Machine-learning estimates, not calculations

formula; theory; remark; result
Cs (100)/BiOI (001) junction; ML-predicted r2SCAN+rVV10; this method failed a lab check: work of separation; work per unit area to separate the interface into two free surfaces 0.7 J m-2
Pb (111) on ZrO2 (001) (tetragonal zirconia type); ML-predicted r2SCAN+rVV10; this method failed a lab check: a work of adhesion's change between two substrates; reversible work per unit area to separate the interface into two free surfaces 0.4 J m-2
Pnma MoO3(100) on P21/c La2SiO5(100); ML-predicted r2SCAN+rVV10; -; work per unit area to separate the interface into two free surfaces 0.5 J m-2
Mo (100)/SrSn (010) junction; ML-predicted r2SCAN+rVV10; -; work per unit area to separate the interface into two free surfaces 1.8 J m-2
LiTl (110)/CaCl2 (010) junction; ML-predicted r2SCAN+rVV10; this method failed a lab check: work of separation; work per unit area to separate the interface into two free surfaces 0.4 J m-2
F-43m ZnTe(110) on Pnma GdAlO3(001); ML-predicted r2SCAN+rVV10; -; work per unit area to separate the interface into two free surfaces 0.6 J m-2
Ag (111) on aluminium diboride-type MgB2 (10−11); ML-predicted r2SCAN+rVV10; this method has passed no lab check, and failed one on pairs that react; reversible work per unit area to separate the interface into two free surfaces 1.9 J m-2
Ti2N (110)/cubic HfO2 (111) junction; ML-predicted r2SCAN+rVV10; this method failed a lab check: work of separation; work per unit area to separate the interface into two free surfaces 2.2 J m-2
Ir (001) on YB-terminated aluminium diboride-type YB2 (11−21); ML-predicted r2SCAN+rVV10; this method has passed no lab check, and failed one on pairs that react; reversible work per unit area to separate the interface into two free surfaces 5.1 J m-2
HoRh (100)/Ir3Ge7 (110) junction; ML-predicted r2SCAN+rVV10; -; work per unit area to separate the interface into two free surfaces 3.7 J m-2
Ibam Ti6Ge5(011) on R-3m RbLuS2(10-14); ML-predicted r2SCAN+rVV10; this method failed a lab check: work of separation; work per unit area to separate the interface into two free surfaces 1.2 J m-2
BaWO4 (001)/ZnSnAs2 (100) junction; ML-predicted r2SCAN+rVV10; -; work per unit area to separate the interface into two free surfaces 0.7 J m-2